# Approximate values from a learned model for possibly hypothetical materials (not simulated directly)

1. amorphous Si60Al33P7 oxide: ML-r2SCAN (remark: a learned potential made the glass) total dielectric constant (electronic + ionic) 4.6
2. amorphous Ca$_{0.38}$La$_{0.32}$Ti$_{0.3}$O$_{1.46}$: ML-r2SCAN (remark: a learned potential made the glass) total dielectric constant (electronic + ionic) 20
3. amorphous scandium niobium lanthanum oxynitride (Nb/(Sc+Nb+La) = 0.37, La/(Sc+Nb+La) = 0.18, N/(N+O) = 0.42): ML-r2SCAN (remark: a learned potential made the glass) total dielectric constant (electronic + ionic) 27
4. amorphous In93P7 oxide: ML-r2SCAN (remark: a learned potential made the glass) total dielectric constant (electronic + ionic) 15
5. amorphous Si$_{0.62}$B$_{0.23}$Zn$_{0.1}$La$_{0.05}$O$_{1.76}$: ML-r2SCAN (remark: a learned potential made the glass) total dielectric constant (electronic + ionic) 5.1
6. amorphous Hf73Nb27 oxide: ML-r2SCAN (remark: a learned potential made the glass) total dielectric constant (electronic + ionic) 20
7. amorphous Hf$_{0.41}$Zr$_{0.3}$Ta$_{0.29}$O$_{2.145}$: ML-r2SCAN (remark: a learned potential made the glass) total dielectric constant (electronic + ionic) 20
8. amorphous Hf$_{0.51}$In$_{0.49}$O$_{1.755}$: ML-r2SCAN (remark: a learned potential made the glass) total dielectric constant (electronic + ionic) 18
9. amorphous Y$_{0.42}$Al$_{0.39}$Si$_{0.19}$O$_{1.595}$: ML-r2SCAN (remark: a learned potential made the glass) total dielectric constant (electronic + ionic) 12
10. amorphous Al58Si25Ca17 oxynitride with 30% N: ML-r2SCAN (remark: a learned potential made the glass) total dielectric constant (electronic + ionic) 9
11. amorphous Si$_{0.6}$Ge$_{0.4}$O$_{2}$: ML-r2SCAN (remark: a learned potential made the glass) total dielectric constant (electronic + ionic) 4.4
12. amorphous Zn$_{0.8}$Sn$_{0.2}$O$_{x}$: ML-r2SCAN (remark: a learned potential made the glass) total dielectric constant (electronic + ionic) 14
13. amorphous aluminum silicon zirconium boron oxynitride (Si/(Al+Si+Zr+B) = 0.31, Zr/(Al+Si+Zr+B) = 0.2, B/(Al+Si+Zr+B) = 0.08, N/(N+O) = 0.16): ML-r2SCAN (remark: a learned potential made the glass) total dielectric constant (electronic + ionic) 9
14. amorphous Bi$_{0.73}$Mg$_{0.27}$O$_{1.365}$: ML-r2SCAN (remark: a learned potential made the glass) total dielectric constant (electronic + ionic) 22
15. amorphous aluminum silicon hafnium oxynitride (Si/(Al+Si+Hf) = 0.12, Hf/(Al+Si+Hf) = 0.08, N/(N+O) = 0.5): ML-r2SCAN (remark: a learned potential made the glass) total dielectric constant (electronic + ionic) 10
16. amorphous zirconium boron oxynitride (B/(Zr+B) = 0.21, N/(N+O) = 0.2): ML-r2SCAN (remark: a learned potential made the glass) total dielectric constant (electronic + ionic) 22
17. amorphous Si62Ge38 oxide: ML-r2SCAN (remark: a learned potential made the glass) total dielectric constant (electronic + ionic) 4.4
18. a-La-Al-Hf-O (cation ratio La:Al:Hf = 64:27:9): ML-r2SCAN (remark: a learned potential made the glass) total dielectric constant (electronic + ionic) 21
19. amorphous Al$_{0.49}$Hf$_{0.35}$Si$_{0.16}$O$_{1.755}$: ML-r2SCAN (remark: a learned potential made the glass) total dielectric constant (electronic + ionic) 11
20. amorphous Zn71Ti18Ba11 oxide: ML-r2SCAN (remark: a learned potential made the glass) total dielectric constant (electronic + ionic) 15
21. amorphous silicon boron oxynitride (B/(Si+B) = 0.25, N/(N+O) = 0.53): ML-r2SCAN (remark: a learned potential made the glass) total dielectric constant (electronic + ionic) 5.7
22. amorphous In41Zn25Sn21Al13 oxide: ML-r2SCAN (remark: a learned potential made the glass) total dielectric constant (electronic + ionic) 14
23. amorphous Al63Si32B5 oxynitride with 63% N: ML-r2SCAN (remark: a learned potential made the glass) total dielectric constant (electronic + ionic) 9
24. amorphous Ga43Sn35In22 oxide: ML-r2SCAN (remark: a learned potential made the glass) total dielectric constant (electronic + ionic) 14